Estimated by a model fitted to DFT

ML-predicted r2SCAN+rVV10 predicts that 6H SiC(0001)B on a hexagonal GaN(0001)A substrate has a work of separation per unit area of 6.3 J/m2.